Machine-learning estimates, not calculations

{"compound": "wurtzite GaN", "system": "N vacancy next to an O interstitial", "method": "ML-predicted HSE06", "remark": "shallow levels aren't counted", "transition level for +1/-1 relative to the VBM [eV]": 2.08}
{"compound": "β-Si3N4", "system": "first-neighbour pair formed by Fe substituting for Si and Sn on the Si sublattice", "method": "ML-predicted HSE06", "remark": "shallow levels aren't counted", "transition level above valence band (+1/0) [eV]": 0.28}
{"compound": "polar orthorhombic HfO2", "system": "first-neighbour pair formed by Ti at a site normally held by Hf and a single Lu atom replacing Hf", "method": "ML-estimated HSE06", "remark": "shallow levels aren't counted", "ε(+1/0) above the valence band maximum [eV]": 0.56}
{"compound": "wurtzite AlN", "system": "nearest-neighbour pair of the Ca-on-Al substitution and one La atom in place of a host Al atom", "method": "surrogate HSE06", "remark": "shallow levels aren't counted", "0/-1 ionization level above the VBM [eV]": 1.26}
{"compound": "zinc-blende AlAs", "system": "K replacing an Al atom next to Si replacing an As atom", "method": "surrogate HSE06", "remark": "shallow levels aren't counted", "E(-2/-3) − E_VBM [eV]": 1.83}
{"compound": "zinc-blende GaSb", "space_group": "F-43m", "system": "Zr on Ga's site next to interstitial vanadium (V, which isn't a vacancy)", "method": "estimated HSE06", "remark": "shallow levels aren't counted", "(+1/0) defect level above the top of the valence band [eV]": 0.65}
{"compound": "baddeleyite (ZrO2)", "system": "complex of a Nb_Zr substitution and an extra, interstitial Zr atom", "method": "surrogate HSE06", "remark": "shallow levels aren't counted", "E(0/-1) − E_VBM [eV]": 4.68}
{"compound": "h-BN", "space_group": "P63/mmc", "system": "1NN complex of substitutional As on the B site with substitutional C on the B site", "method": "ML-predicted HSE06", "remark": "shallow levels aren't counted", "thermodynamic +2/+1 level above the valence band [eV]": 1.38}
{"compound": "β-Ga2O3", "system": "Ga_i-Ga_i complex", "method": "ML-predicted HSE06", "remark": "shallow levels aren't counted", "transition level above valence band (+6/+4) [eV]": 2.83}
{"compound": "cubic Sc2O3", "space_group": "Ia-3", "system": "Hf substituting for Sc with Mn at a site normally held by Sc as its nearest neighbour", "method": "ML-predicted HSE06", "remark": "shallow levels aren't counted", "+2/+1 level, VBM-referenced [eV]": 1.56}
{"compound": "silicon", "system": "Te occupying one Si site adjacent to Cu occupying one Si site", "method": "estimated HSE06", "remark": "shallow levels aren't counted", "+1/0 level relative to the VBM [eV]": 0.29}
{"compound": "germanium", "system": "platinum in place of one germanium atom paired with a hydrogen atom at an interstitial site", "method": "surrogate HSE06", "remark": "shallow levels aren't counted", "+1/0 charge-state transition energy above the VBM [eV]": 0.06}